Surrogate-model predictions

cubic NiAl (110) covered by fcc Al (100); ML-r²SCAN+rVV10; work of separation per unit area 2.85 J/m²
tetragonal Ir3Si (001) covered by marcasite-type CuSe2 (010); ML-r²SCAN+rVV10; work of separation per unit area 2.43 J/m²
Fm-3m Al(111) on P6/mmm ThIr5(0001); ML-r²SCAN+rVV10; work of separation per unit area 5.53 J/m²
pyrite-type PtAs2 (100) covered by hexagonal WC (10-10); ML-r²SCAN+rVV10 (remark: this method failed a lab check: work of separation); work of separation per unit area 2.17 J/m²